Estimates, from a fitted model

# ML-estimated band gap [eV]; ML-estimated Debye temperature θ_D [K]; ML-estimated bulk modulus K [GPa]
Mg0.96Cu0.04F2 = 6.9, 615, 100
Mn0.08Co2.92BPO7 = 3.6, 491, 102
Ag2Zn0.85Cd0.15GeS4 = 2.5, 250, 62
Ni0.04Ba0.96BiSe3 = 0.78, 175, 37.2
BeS0.4O0.6 = 6.0, 905, 148
Ir0.95Si0.05V2O7 = 1.0, 346, 74
Y3InSe6 (Pnnm) = 1.8, 235, 60
ZnBrCl = 5.4, 158, 14.8